Machine-learning estimates, not calculations

formula & symmetry & case & method & result \\
\hline
2H-WS2 & P63/mmc & Al on W's site next to N on S's site & ML-predicted HSE06 & association energy for (Al$_{\mathrm{W}}$–N$_{\mathrm{S}}$)′′ from Al$_{\mathrm{W}}$′ + N$_{\mathrm{S}}$′ (positive means attraction) -0.24 eV \\
romarchite (SnO) & - & complex formed by lutetium at the tin position and an oxygen vacancy (Lu$_{\mathrm{Sn}}$–V$_{\mathrm{O}}$) & surrogate HSE06 & association energy for neutral pair from neutral constituents (positive means attraction) 0.5 eV \\
4H-SiC & - & complex formed by phosphorus at the silicon position and a silicon vacancy (P$_{\mathrm{Si}}$–V$_{\mathrm{Si}}$) & ML-HSE06 & association energy for (P$_{\mathrm{Si}}$–V$_{\mathrm{Si}}$)′′′ from P$_{\mathrm{Si}}^{•}$ + V$_{\mathrm{Si}}$′′′′ (positive means attraction) 1.92 eV \\
alpha-GaN & - & complex formed by lithium at the gallium position and a carbon interstitial (Li$_{\mathrm{Ga}}$–C$_{\mathrm{i}}$) & ML-predicted HSE06 & association energy for (Li$_{\mathrm{Ga}}$–C$_{\mathrm{i}}$)$^{×}$ from Li$_{\mathrm{Ga}}$′ + C$_{\mathrm{i}}^{•}$ (positive means attraction) 3.59 eV \\
wurtzite AlN & P63mc & In on Al's site next to S on N's site & ML-estimated HSE06 & association energy for n-type limit, E$_{F}$ = E$_{c}$ (positive means attraction) 0.3 eV \\
2H-MoS2 & P63/mmc & C on S's site next to Lu on Mo's site & ML-estimated HSE06 & association energy for n-type limit, E$_{F}$ = E$_{c}$ (positive means attraction) -0.38 eV \\
diamond-cubic Ge & - & complex formed by gallium on a lattice site and zinc on a lattice site (Ga$_{\mathrm{Ge}}$–Zn$_{\mathrm{Ge}}$) & estimated HSE06 & association energy for E$_{F}$ = E$_{v}$ + E$_{g}$/2 (positive means attraction) -0.75 eV \\
tetragonal SrTiO3 & I4/mcm & P on O's site next to interstitial H & estimated HSE06 & association energy for (P$_{\mathrm{O}}$–H$_{\mathrm{i}}$)$^{••••••}$ from P$_{\mathrm{O}}^{•••••}$ + H$_{\mathrm{i}}^{•}$ (positive means attraction) 0.15 eV \\
beta-Ga$_{2}$O$_{3}$ & C2/m & complex formed by hafnium at the gallium position and niobium at the gallium position (Hf$_{\mathrm{Ga}}$–Nb$_{\mathrm{Ga}}$) & ML-estimated HSE06 & association energy for neutral pair from neutral constituents (positive means attraction) 0.14 eV \\
m-ZrO$_{2}$ & - & complex formed by an oxygen vacancy and a chromium interstitial (V$_{\mathrm{O}}$–Cr$_{\mathrm{i}}$) & surrogate HSE06 & association energy for neutral pair from neutral constituents (positive means attraction) 1.27 eV \\
MgO & Fm-3m & complex formed by nitrogen at the oxygen position and an iron interstitial (N$_{\mathrm{O}}$–Fe$_{\mathrm{i}}$) & ML-HSE06 & association energy for (N$_{\mathrm{O}}$–Fe$_{\mathrm{i}}$)$^{•••}$ from N$_{\mathrm{O}}^{×}$ + Fe$_{\mathrm{i}}^{•••}$ (positive means attraction) 0.94 eV \\
ceria (CeO$_{2}$) & - & complex formed by arsenic at the oxygen position and yttrium at the cerium position (As$_{\mathrm{O}}$–Y$_{\mathrm{Ce}}$) & estimated HSE06 & association energy for (As$_{\mathrm{O}}$–Y$_{\mathrm{Ce}}$)′ from As$_{\mathrm{O}}^{×}$ + Y$_{\mathrm{Ce}}$′ (positive means attraction) 0.52 eV \\
cubic BAs & F-43m & As on B's site next to Mg on B's site & ML-predicted HSE06 & association energy for neutral pair from neutral constituents (positive means attraction) 1.72 eV \\
bixbyite In$_{2}$O$_{3}$ & - & complex formed by a fluorine interstitial and a lithium interstitial (F$_{\mathrm{i}}$–Li$_{\mathrm{i}}$) & ML-estimated HSE06 & association energy for (F$_{\mathrm{i}}$–Li$_{\mathrm{i}}$)$^{•}$ from F$_{\mathrm{i}}^{×}$ + Li$_{\mathrm{i}}^{•}$ (positive means attraction) 0.26 eV \\
cubic GaAs & - & complex formed by rhenium at the gallium position and a gallium vacancy (Re$_{\mathrm{Ga}}$–V$_{\mathrm{Ga}}$) & ML-estimated HSE06 & association energy for (Re$_{\mathrm{Ga}}$–V$_{\mathrm{Ga}}$)′ from Re$_{\mathrm{Ga}}^{•}$ + V$_{\mathrm{Ga}}$′′ (positive means attraction) 1.22 eV \\
InGaZnO4 & P2/m & Fe on Zn's site next to Na on Ga's site, an ordered alloy & estimated HSE06 & association energy for (Fe$_{\mathrm{Zn}}$–Na$_{\mathrm{Ga}}$)$^{×}$ from Fe$_{\mathrm{Zn}}^{•}$ + Na$_{\mathrm{Ga}}$′ (positive means attraction) 0.81 eV \\